Calculated results with some random noise added

Q: What does approximate HSE06 give for F on the O sublattice directly beside one C atom in place of a host O atom in beta-Ga2O3 (remark: the host may rearrange around C_O–F_O(+3); the host may rearrange around C_O(+2))?
A: The pair binding energy (C_O(+2) + F_O(+1) → C_O–F_O(+3)) is -0.23 eV.

Task: estimate the approximate HSE06 result for H at an interstitial site directly beside one Zn atom in place of a host Ga atom in zinc-blende GaAs [F-43m].
Answer: binding energy (positive if they attract) (Zn_Ga(-1) + H_i(+1) → Zn_Ga–H_i(0)) 0.43 eV

Q: What does approximate HSE06 give for a Nb_Hf substitution paired with a H atom at an interstitial site in monoclinic HfO2?
A: The energy of the -1/-2 transition below the conduction band bottom is 0.4 eV.

Q: What does approximate HSE06 give for La on Zr's site next to N on O's site in monoclinic ZrO2 (remark: the host may rearrange around La_Zr–N_O(+4))?
A: The +4/+3 level, VBM-referenced is 1.24 eV.

Task: estimate the approximate HSE06 result for a complex of Y on the Hf sublattice and substitutional W on the Hf site at nearest-neighbour separation in HfZrO4 [Pc] (an ordered alloy).
Answer: binding energy (positive if they attract) (W_Hf(-1) + Y_Hf(-1) → W_Hf–Y_Hf(-2)) -0.45 eV

Q: What does approximate HSE06 give for a complex of La at a Hf site and a P_Si substitution in HfSiO4 [I41/amd]?
A: The complex binding energy, La_Hf(-1) + P_Si(+1) → La_Hf–P_Si(0) is 0.58 eV.

Task: estimate the approximate HSE06 result for Si occupying one B site directly beside a vacancy left by a missing B atom in c-BN.
Answer: complex binding energy with E_F at mid-gap 1.87 eV

Task: estimate the approximate HSE06 result for the nearest-neighbour configuration of the N_Se substitutional defect and a vacancy left by a missing Se atom in bulk 2H-WSe2.
Answer: energy lowering upon pairing, N_Se(0) + v_Se(0) + h⁺ → N_Se–v_Se(+1) 1.41 eV

Q: What does approximate HSE06 give for Sn on Ga's site next to a vacancy of In in crystalline InGaZnO4, with Ga and Zn ordered in rows (remark: Sn_Ga–v_In(+2) can rearrange into a lower defect; the host may rearrange around Sn_Ga–v_In(+2); a lower state of Sn_Ga–v_In(+2) may be missing; the host may rearrange around Sn_Ga–v_In(+1); Sn_Ga–v_In can rearrange into a lower defect)?
A: The ε(+2/+1) − E_V is 0.61 eV.

Task: estimate the approximate HSE06 result for the first-neighbour pair formed by a vacancy left by a missing N atom and an extra H atom between lattice sites in wurtzite GaN.
Answer: neutral complex dissociation energy 1.92 eV

Task: estimate the approximate HSE06 result for a nearest-neighbor pair of Ga at a Si site and Cl on the C site in 4H-SiC.
Answer: +2/+1 level relative to the VBM 2.87 eV

Q: What does approximate r2SCAN give for the Sn_Ir-V_Ir pair in Ir [Fm-3m] (fcc)?
A: The migration barrier (in all three dimensions) is 3.59 eV.